At the ML-PBEsol level, a GeSc2SeTi(0001) slab (R3m, No. 160) shows a surface energy of 1.30 J/m2.
According to ML-r2SCAN+rVV10, amorphous Te56Ti44 oxide (remark: a learned potential made the glass) has a density of 4.89 g/cm³.
At the ML-r2SCAN with HSE06's shift level, amorphous Ca29As20Te51 (remark: a learned potential made the glass; this method failed a lab check) shows a predicted Tauc gap of 1.45 eV.
According to ML-r²SCAN, CuNbThTi2 (I4/mmm, No. 139) has a shear modulus of 35.7 GPa.
According to ML-r²SCAN, Ag7La8PPd9Pt (Fm-3m, No. 225) has a formation energy of -0.71 eV/atom.
According to ML-r2SCAN+U, Ba4CrIr4O16Sn3 (R-3m, No. 166) has a bulk modulus of 151 GPa.
According to ML-r2SCAN with HSE06 band edges, a F-for-S substitution (F_S) in CdS2 (Pa-3, No. 205) (in the growth limit that most favours this defect) (remark: further charges may be stable) has a formation energy with Fermi level in mid gap of 0.42 eV.
According to ML-r²SCAN, Ba4Sr (I4/mmm, No. 139) has a resistivity at 300 K of 53 μΩ cm.
At the ML-r2SCAN+rVV10 level, C20H28N4CoO14 (P-1, No. 2) shows a shear modulus of 9.3 GPa.
According to ML-r2SCAN+U, SrCaO2 (Cmcm) (at 300 K) has an isotopically pure lattice thermal conductivity of 8.6 W/(m K).
At the ML-r²SCAN level, CsHfN4Re (P-1, No. 2) (T = 300 K) shows an isotopically pure lattice thermal conductivity of 1.48 W/(m K).
At the ML-r2SCAN+rVV10 level, the Bi (0001)/HfS2 monolayer junction shows a unrelaxed work of separation of 0.29 J/m².
At the ML-r²SCAN level, largely disordered Hf3Pt on a-ZrO2, with 7 interfacial O atoms per nm² (remark: a learned potential made the glass) shows a unrelaxed work of separation of 4.10 J/m².
At the ML-r2SCAN+rVV10 level, a NbPt3Rh(0 1 1) slab (Cmcm, No. 63) shows a work function of 5.12 eV.
At the ML-r²SCAN level, ScTeS (P-1) (at 300 K) shows an isotopically pure lattice thermal conductivity of 2.32 W/(m K).
At the ML-PBEsol + SOC level, SrAlGe (I41md) shows a resistivity at 300 K of 60 μΩ cm.